| formula | theory | remark | predicted Tauc gap [eV] |
|---|---|---|---|
| 60HfO₂–35TiO₂–5TeO₂ glass (mol%) | ML-r2SCAN with HSE06's shift | a learned potential made the glass; this method failed a lab check | 4.15 |
| 71TeO₂–29SiO₂ glass (mol%) | ML-r2SCAN with HSE06's shift | a learned potential made the glass; this method failed a lab check | 3.67 |
| amorphous Nb54Bi23Hf13Ti10 oxide | ML-r2SCAN with HSE06's shift | a learned potential made the glass; this method failed a lab check | 3.96 |
| 41.7Y₂O₃–42.5SiO₂–15.7La₂O₃ glass (mol%) | ML-r2SCAN with HSE06's shift | a learned potential made the glass; this method failed a lab check | 5.77 |